These calculated values have been blurred a little, so none is exact

Formula & Space group & Case & Functional & Remark & Result \\
\hline
α-Al2O3 & R-3c & empty O lattice site paired with the Y_Al substitutional defect at nearest-neighbour distance & approximate HSE06 & - & binding energy of the pair in charge state -2 2.18 eV \\
rhombohedral perovskite LaAlO3 & - & single Mg atom replacing Al next to the Ca-on-La substitution & approximate HSE06 & the host may rearrange around Ca_La–Mg_Al(+2) & complex binding energy for total charge +2 0.55 eV \\
zinc-blende GaAs & - & nearest-neighbor pair of substitutional zinc on the gallium sublattice and silicon on the arsenic site & approximate HSE06 & - & binding energy (positive if they attract) (between neutral defects) 0.22 eV \\
4H-SiC & - & scandium replacing a silicon atom next to a vacancy on the carbon site & approximate HSE06 & - & binding energy (positive if they attract) (Sc_Si(-1) + v_C(-1) → Sc_Si–v_C(-2)) 2.82 eV \\
germanium & - & Sn replacing a Ge atom beside In at a Ge site & approximate HSE06 & - & binding energy (positive if they attract) (Fermi level at the valence band's top) -0.25 eV \\
bulk hexagonal BN & - & N substituting for B next to a single B vacancy & approximate HSE06 & v_B can rearrange into a lower defect & association energy for N_B(0) + v_B(-1) → N_B–v_B(-1) 1.5 eV \\
monoclinic HfO2 & - & nearest-neighbour pair of Ba substituting for Hf and Nb substituting for Hf & approximate HSE06 & - & pair binding energy at total charge -1 0.78 eV \\
B4 ZnO & - & Ag_Zn-V_Zn complex & approximate HSE06 & - & energy released by the reaction Ag_Zn(0) + v_Zn(0) → Ag_Zn–v_Zn(0) 0.58 eV \\
wurtzite GaN & P63mc & Zn on Ga's site next to interstitial Ga & approximate HSE06 & Zn_Ga–Ga_i(0) has rearranged away from the named sites & charge-conserving binding energy for Zn_Ga(-1) + Ga_i(+1) → Zn_Ga–Ga_i(0) 1.1 eV \\
bulk 2H-WSe2 & - & complex of a vacancy on the W sublattice and O on the Se sublattice at nearest-neighbour separation & approximate HSE06 & - & binding energy (positive if they attract) (O_Se(0) + v_W(-3) → O_Se–v_W(-3)) 0.86 eV \\
2H-MoS2 & - & 1NN complex of substitutional Se on the S site with H at an interstitial site & approximate HSE06 & - & fixed-charge binding energy for Se_S(0) + H_i(+1) → Se_S–H_i(+1) -0.07 eV \\
zinc-blende SiGe & - & P in place of one Ge atom paired with an O_i interstitial, an ordered alloy & approximate HSE06 & - & binding energy when E_F lies at the conduction band's bottom 0.44 eV \\
α-quartz SiO2 & - & C_Si-C_Si complex & approximate HSE06 & C_Si–C_Si(0) may not be converged & binding energy (positive if they attract) (between neutral defects) -1.01 eV \\
orthorhombic Si2N2O & - & O vacancy next to a missing Si atom & approximate HSE06 & v_O–v_Si(-3) may not be converged; v_Si(-3) may not be converged; v_Si can rearrange into a lower defect & energy lowering upon pairing, v_O(0) + v_Si(-3) → v_O–v_Si(-3) 2.7 eV \\
wurtzite BeO & - & lithium replacing a beryllium atom beside boron on the beryllium site & approximate HSE06 & B_Be–Li_Be(-6) can rearrange into a lower defect; some electrons of B_Be–Li_Be(-6) may be the host's own; B_Be–Li_Be(-6) may not be converged; B_Be(-4) can rearrange into a lower defect; B_Be(-4) may not be converged & complex binding energy for total charge -6 -1.9 eV \\
bixbyite Sc2O3 & - & Si_Sc substitutional defect immediately neighbouring a single N atom replacing O & approximate HSE06 & N_O–Si_Sc(+6) may not be converged; the host may rearrange around N_O–Si_Sc(+6) & binding energy when E_F lies at the host's own trapped hole's level 0.8 eV \\
bulk 2H-WS2 & - & substitutional Cl on the S site and an empty W lattice site on neighbouring sites & approximate HSE06 & v_W(-3) may not be converged & binding energy evaluated at the conduction band's bottom 2.26 eV \\
C & Fd-3m & nearest-neighbor pair of sulfur substituting for carbon and a P_C substitution & approximate HSE06 & - & binding energy of the +2 complex -2.01 eV \\
crystalline InGaZnO4, with Ga and Zn ordered in rows & - & W substituting for In next to a Zn vacancy & approximate HSE06 & W_In(+3) may not be converged & binding energy of the pair in charge state +1 2.57 eV \\
GaSb-I & - & Ga_Sb substitution paired with a H_i interstitial & approximate HSE06 & - & association energy for Ga_Sb(-2) + H_i(+1) → Ga_Sb–H_i(-1) 1.41 eV \\
cubic AlAs & - & Te substituting for As in the first coordination shell of a single Si atom replacing Al & approximate HSE06 & - & equilibrium binding energy at the valence band's top -0.25 eV \\
zircon-type ZrSiO4 & - & complex of fluorine at an oxygen site and fluorine on the oxygen site & approximate HSE06 & the host may rearrange around F_O(-1) & binding energy of the complex formed via F_O(-1) + F_O(-1) → F_O–F_O(-2) -0.69 eV \\
rock-salt MgO & - & 1NN complex of the Na_Mg substitutional defect with N on the O sublattice & approximate HSE06 & - & E_B (neutral) 1.31 eV \\
beta-Ga2O3 & - & In-on-Ga substitution as a nearest neighbour of a single Ge atom replacing Ga & approximate HSE06 & - & binding energy with pair and constituents neutral -0.88 eV \\
rutile GeO2 & P42/mnm & first-neighbour pair formed by the N_O substitutional defect and substitutional Ga on the Ge site & approximate HSE06 & Ga_Ge–N_O(+3) has rearranged away from the named sites; the host may rearrange around N_O(+4) & fixed-charge binding energy for Ga_Ge(-1) + N_O(+4) → Ga_Ge–N_O(+3) 3.35 eV \\
zircon-type HfSiO4 & - & Ti_Hf-V_O complex & approximate HSE06 & - & E_B (neutral) 0.66 eV \\
rutile SnO2 & - & Ga on Sn's site next to Zn on Sn's site & approximate HSE06 & the host may rearrange around Ga_Sn–Zn_Sn(0); the host may rearrange around Zn_Sn(+2) & equilibrium binding energy at the valence band's top 0.32 eV \\
rutile TiO2 & - & 1NN complex of an extra H atom between lattice sites with a vacancy left by a missing O atom & approximate HSE06 & sensitive to the host's soft mode; the atom fills the vacancy & pair binding energy at total charge 0 0.72 eV \\
In0.5Ga0.5As, with In and Ga in alternate (001) planes (the real alloy is mostly random) & - & Si occupying one Ga site with the V_In defect as its nearest neighbour & approximate HSE06 & Si_Ga–v_In(-1) can rearrange into a lower defect; Si_Ga–v_In can rearrange into a lower defect; v_In can rearrange into a lower defect & reaction energy gain for Si_Ga(+1) + v_In(-2) → Si_Ga–v_In(-1) 0.63 eV \\
HfZrO4 & Pc & O monovacancy with a single La atom replacing Hf as its nearest neighbour, an ordered alloy & approximate HSE06 & - & energy lowering upon pairing, La_Hf(-1) + v_O(-2) → La_Hf–v_O(-3) 0.46 eV \\
wurtzite AlN & - & S on N's site next to interstitial N & approximate HSE06 & - & binding energy (positive if they attract) (S_N(+1) + N_i(0) → S_N–N_i(+1)) 0.26 eV \\
diamond cubic Si & Fd-3m & complex of a C_Si substitution and a F interstitial & approximate HSE06 & - & binding energy of the pair in charge state -1 0.39 eV \\